# Values estimated by a neural network for known or invented materials

With ML-r2SCAN+rVV10, we obtain for rhombohedral BiNaO₂ (R-3m) a κL (avg., isotopically pure, 300 K, r2SCAN-BTE) of 3 W/m·K.
Calculations on Pb replacing Ca (Pb_{Ca}) in monoclinic CaO₃Si (C2/c) with ML-HSE06 (remark: further charges may be stable) yield an E(0/-) - E_VBM of 5.8 eV.
With ML-r2SCAN, we obtain for Zr5Te4 on In2AsP(001) an interface energy of 0.0 J m-2.
Calculations on non-crystalline Ge₀.₃₃Si₀.₂Se₀.₃₉S₀.₀₈ with ML-r2SCAN+D3 (remark: a learned potential made the glass) yield a predicted band gap Eg excluding band-tail states of 1.5 eV.